Estimates from a network trained on simulations for materials that may not exist:

rubidium barium iridium hydride (RbBaIrH6) [F-43m] / ML-DFT (r2SCAN) / polaron effective mass m*p (electron): 1.56 m0
ytterbium iron fluoride (YbFe2F6) [P42/mnm] / ML-r²SCAN+U+rVV10 / energy of the lowest non-ferromagnetic order relative to the ferromagnetic state: -6 meV per magnetic atom